Compound; Space group; Method; Vibrational contribution to the free energy at 50 K [meV/atom]
Hf3Mn2Ni4O12; P3; ML-r2SCAN+U; 61.8
hexagonal La3MnAlTe7; No. 173; ML-r2SCAN+rVV10; 20.0
monoclinic ordered ZnSiSb0.5P1.5; No. 5; ML-r2SCAN; 46.8
trigonal La2Sc2Cu5Ag; No. 162; ML-r2SCAN; 21.7
monoclinic Ra2FePtO6; No. 14; ML-r2SCAN+U; 50.7
tetragonal SbTe3As3Se3; No. 128; ML-r2SCAN+rVV10; 19.2
orthorhombic Ac3Mg2TcO9; No. 26; ML-r2SCAN+U; 57.3
FeInO3; R3c; ML-r2SCAN+U; 63.4